Estimates, from a fitted model

ML-estimated bulk modulus B [GPa]
FeBr: 22
monoclinic AsF7O3SZn (P21/c): 24
BAgO2: 65
Ba4Nb2Fe2MoO14: 140
B2LuO2: 150
TbN0.85Si0.15: 150
Al0.4Zr0.6Ru: 200
Zr2Fe0.7Tl0.3C: 150
B4Dy2S13Ti2: 57
N2Ni: 210
Mn0.96Zn0.04As: 40
BiGeTe: 37
GeSbTe3: 35
Co4Sb12Ta: 100
Sm2Mn14Co3: 100
Al10CeHf2: 100
Ag5Ga2K2S8Sb: 38
CdGeNi: 110
Be2Se5Tb2: 65
Mg1.6Cu1.4V2O8: 90
KC2: 24
ORu2Zr4: 180
LiB4Ni6: 190
Ta24GaFeMo3: 210
ClH4NO6P4: 18
In3Au: 60
Dy2Ge2S7: 52
LaGeBiO5: 100
Ce2S5Zr: 80
Cu2O2Se2Sr2Ti: 70
Tl2S3: 24
KMg4Tl3F12: 59